# Output of a DFT surrogate for materials that may not exist (not simulated directly)

[ML-r2SCAN meta-GGA] NaSmW2O8 (C2/c, monoclinic): widest phonon gap = 51 cm-1
[ML-r2SCAN meta-GGA] Ca3Mg2Ga2 (C2/m, monoclinic): permittivity at 633 nm (ε2) = 12.8
[ML-r2SCAN meta-GGA] Sr2Zn2Cu11B3Au4 (Cmme): resistivity times mean free path = 17.9 ×10⁻¹⁶ Ω m²
[ML-r2SCAN meta-GGA] Sr3Al2P4 (Pnnm, orthorhombic): total infrared intensity = 4816 km/mol